Machine-learning estimates, not calculations

At the estimated r²SCAN+rVV10 level, an orthorhombic AlGaN₂(100) [wurtzite (11-20)]/antifluorite K₂S(110) junction shows a work per unit area to separate the interface into two free surfaces of 0.8 J m-2.
According to estimated r²SCAN+rVV10, a rhombohedral RbYS₂(101̄1)/tetragonal BaTiO₃(100) junction has a work per unit area to separate the interface into two free surfaces of 0.7 J m-2.